Estimates from a network trained on simulations for real and hypothetical materials

Pnma GeSe(100) on F-43m YNiBi(100); ML-r²SCAN+rVV10 with HSE06 band edges; valence band offset (GeSe relative to YNiBi): -1.0 eV